At the ML-r²SCAN level, BaLu₂S₈SrY₂ (space group No. 4) (remark: without LO-TO splitting) shows a highest-frequency Γ mode without LO–TO splitting of 341 cm-1.
According to ML-r²SCAN, the (010) surface of YAl3O6 (space group Pc) (from the bulk band edges) has an ionization energy of 7.33 eV.
At the ML-r²SCAN with HSE06's shift level, a-B₀.₃₄Te₀.₂₈Si₀.₁₉Zr₀.₁₉O₁.₈₃ (remark: a learned potential made the glass; this method failed a lab check) shows a predicted Tauc band gap of 4.29 eV.
According to ML-r²SCAN, amorphous Si45Al34Ba12Sc9 oxide (remark: a learned potential made the glass) has a zero-frequency dielectric constant of 7.37.
At the ML-r²SCAN level, intermetallic Pd₅Cu₅Ag₂ (space group No. 2) shows a modulus of rigidity of 48.0 GPa.
According to ML-r²SCAN+U and HSE06, strontium nickel fluoride (Sr₂NiF₆) (space group No. 147) has an ε(0) of 9.6.
According to ML-r²SCAN, Ga₃Ni₂₂RuScY (space group No. 160) has a predicted E_g of 0.00 eV.
At the ML-DD-RSH-CAM level, a chromium-on-magnesium substitution in Mg₃SeTe₂ (space group No. 9) (remark: further charges may be stable) shows a (0/1-) CTL above the VBM of 2.40 eV.
According to ML-r²SCAN, a-Si₀.₄₇Bi₀.₃₅Al₀.₁₈O₁.₇₃ (remark: a learned potential made the glass) has a zero-frequency dielectric constant of 10.2.
According to ML-r²SCAN+U, MgTeO4 (space group P2/c) has an ε(0) of 9.6.
At the ML-r²SCAN+rVV10 level, nickel monoaluminide (110) on zinc oxide (101̄0) (wurtzite type) (remark: this method failed a lab check) shows a W_sep of 1.67 J m⁻².
According to ML-r²SCAN, quasi-harmonic to first order, intermetallic La₃Mg₅ (space group No. 82) has an α_V/3 at 300 K (r2SCAN) of 15.7 ppm/K.
According to ML-r²SCAN, gold palladium arsenide (Au₂Pd₆As) (space group No. 166) has a predicted E_g of 0.00 eV.
At the ML-r²SCAN level, a Ga₃W electrode on alumina (remark: a learned potential made the glass) shows a work of separation W_sep without relaxation of 0.64 J m⁻².
According to ML-HSE06+SOC, AlAs0.75P0.25/Al0.625Ga0.375As0.75Sb0.25 on GaAs(001) (remark: this method failed a lab check) has a conduction band offset ΔE_c (positive if lower in the first layer) of 0.27 eV.
According to ML-HSE, the phosphorus self-interstitial in Al₁₁O₁₅P (space group No. 1) (remark: further charges may be stable) has a (1+/0) CTL above the VBM of 2.54 eV.